Q: What does ML-DFT-r2SCAN give for CaLa2Zr7S11 (I-4m2)?
A: The imaginary part of the dielectric constant due to interband transitions at 1.25 eV is 17.2.

Q: What does ML-DFT-r2SCAN give for AlNi8IrPdPt (Pmmm)?
A: The imaginary part of the dielectric constant due to interband transitions at 1.25 eV is 42.2.